Surrogate-model predictions

FeSi (100) (P213)/PbTe (110) (Fm-3m)
functional: estimated r2SCAN+rVV10
work of interfacial separation: 1.56 J m-2

Co2MnGa (110) (Fm-3m)/SiO2 (01-11) (P3221)
functional: estimated r2SCAN+rVV10
remark: this method failed a lab check: work of separation
work of interfacial separation: 1.71 J m-2

Ta2O5 (111) (B-type pentoxide type)–Zr (0001) interface
functional: estimated r2SCAN+rVV10
remark: this method failed a lab check: a work of adhesion's change between two substrates
work of separation (WoS): 2.64 J m-2

I-42m Cu2ZnGeS4(001) on Pnma BaI2(100)
functional: estimated r2SCAN+rVV10
work of interfacial separation: 0.33 J m-2

Si-terminated W5Si3 (110) (W5Si3 type)–CuZn (110) interface
functional: estimated r2SCAN+rVV10
remark: this method has passed no lab check, and failed one on pairs that react
work of separation (WoS): 2.53 J m-2

C2/c LuNbO4(010) on P21/c LaVO4(001)
functional: estimated r2SCAN+rVV10
work of interfacial separation: 1.05 J m-2

Nb2GaC (10-10) (P63/mmc)/La4O4Se3 (110) (Amm2)
functional: estimated r2SCAN+rVV10
remark: this method failed a lab check: work of separation
work of interfacial separation: 1.47 J m-2

PdSb2 (111) (Pa-3)/WC (10-10) (P-6m2)
functional: estimated r2SCAN+rVV10
work of interfacial separation: 2.41 J m-2

TiN (100) (Fm-3m)/RbAlF4 (100) (P4/mbm)
functional: estimated r2SCAN+rVV10
remark: this method failed a lab check: work of separation
work of interfacial separation: 0.57 J m-2

Y2C (0001) (R-3m)/V3Sb (111) (Pm-3n)
functional: estimated r2SCAN+rVV10
work of interfacial separation: 2.42 J m-2

Nb5Si3 (110) (I4/mcm)/TiGa3 (101) (I4/mmm)
functional: estimated r2SCAN+rVV10
work of interfacial separation: 4.15 J m-2

Nb3Te (100) (Pm-3n)/Ge2Sb2Te5 (0001) (P-3m1)
functional: estimated r2SCAN+rVV10
remark: this method failed a lab check: work of separation
work of interfacial separation: 2.14 J m-2

PdCoO2 (01−12) (delafossite type)–Cu (111) interface
functional: estimated r2SCAN+rVV10
remark: this method has passed no lab check, and failed one on pairs that react
work of separation (WoS): 2.13 J m-2

MoP2 (010) (Cmc21)/Fe (110) (Im-3m)
functional: estimated r2SCAN+rVV10
work of interfacial separation: 3.35 J m-2

Hf3Ge2 (100) (P4/mbm)/GaAs (100) (F-43m)
functional: estimated r2SCAN+rVV10
remark: this method failed a lab check: work of separation
work of interfacial separation: 2.4 J m-2

P4/mbm Ta3B2(110) on Im-3m Na(110)
functional: estimated r2SCAN+rVV10
work of interfacial separation: 1.56 J m-2

Al-terminated Ti2AlC (0001) (211 MAX type)–Y (0001) interface
functional: estimated r2SCAN+rVV10
remark: this method has passed no lab check, and failed one on pairs that react
work of separation (WoS): 2.67 J m-2

BN (110) (F-43m)/Cu2SiSe3 (010) (Cc)
functional: estimated r2SCAN+rVV10
work of interfacial separation: 0.31 J m-2

Xe (110) (Fm-3m)/GdTaO4 (010) (P2/c)
functional: estimated r2SCAN+rVV10
work of interfacial separation: 0.15 J m-2

Li2Se (111) (Fm-3m)/GeSe (001) (Pnma)
functional: estimated r2SCAN+rVV10
work of interfacial separation: 0.27 J m-2

Co (0001) (P63/mmc)/ZnSnF6 (11-20) (R-3)
functional: estimated r2SCAN+rVV10
remark: this method failed a lab check: work of separation
work of interfacial separation: 0.87 J m-2

MgSiAs2 (100) (I-42d)/CuGaS2 (101) (I-42d)
functional: estimated r2SCAN+rVV10
work of interfacial separation: 0.95 J m-2

NaHoS2 (0001) (R-3m)/SrMoO4 (101) (I41/a)
functional: estimated r2SCAN+rVV10
work of interfacial separation: 0.83 J m-2

Hf (0001) (P63/mmc)/SrZrO3 (110) (Pm-3m)
functional: estimated r2SCAN+rVV10
remark: this method failed a lab check: work of separation
work of interfacial separation: 2.44 J m-2